Y4AuPTe2 in P2/m was studied in ML-r²SCAN+rVV10, where its imaginary part of the interband dielectric function at 0.75 eV equals 25.2.
MoCo3 intermetallic in No. 187 was studied in ML-r2SCAN, where its imaginary part of the interband dielectric function at 0.75 eV equals 82.